Properties predicted by machine learning for materials that may not exist (not calculations):

formula & method & remark & n-type Schottky barrier [eV] \\
\hline
TaAl$_3$/Si(100) stack & ML-r2SCAN with HSE06 band edges & this method failed a lab check & 0.37 \\
Lu$_5$Si$_3$/3C-SiC(100) stack & ML-r2SCAN with HSE06 band edges & this method failed a lab check & 0.34 \\
Y$_3$Au$_2$/β-Ga$_2$O$_3$($\bar{2}$01) stack & ML-r2SCAN with HSE06 band edges & this method failed a lab check & -0.22 \\
Zr$_3$In/Ge(110) stack & ML-r2SCAN with HSE06 band edges & this method failed a lab check & 0.51 \\
Ta$_3$Sn/N-terminated diamond(111) stack & ML-r2SCAN with HSE06 band edges & this method failed a lab check & 1.18 \\
PtPb4 on O-terminated diamond(111) & ML-r2SCAN with HSE06 band edges & this method failed a lab check & 4.05 \\
ScNi$_2$Ga/AlGaN$_2$(000$\bar{1}$) stack & ML-r2SCAN with HSE06 band edges & this method failed a lab check & 1.39 \\
NiBi$_2$/4H-SiC(0001) stack & ML-r2SCAN with HSE06 band edges & this method failed a lab check & 1.35 \\
Nb$_3$Os/CdS(0001) stack & ML-r2SCAN with HSE06 band edges & this method failed a lab check & -0.26 \\
Sc$_5$Si$_3$/Si(111) stack, with segregated Bi & ML-r2SCAN with HSE06 band edges & this method failed a lab check & 0.20 \\
EuSi$_2$/GaN(0001) stack & ML-r2SCAN with HSE06 band edges & this method failed a lab check & 0.41 \\
Sc3CoC4 on diamond(111) & ML-r2SCAN with HSE06 band edges & this method failed a lab check & 4.23 \\
CrPt3 on GaN(0001) & ML-r2SCAN with HSE06 band edges & this method failed a lab check & 1.48 \\
ScGe/ZnS(001) stack & ML-r2SCAN with HSE06 band edges & this method failed a lab check & 0.92 \\
NbRh$_3$/3C-SiC(100) stack & ML-r2SCAN with HSE06 band edges & this method failed a lab check & 0.75 \\
ErAu/c-BN(110) stack & ML-r2SCAN with HSE06 band edges & this method failed a lab check; 4f levels left out & 2.70 \\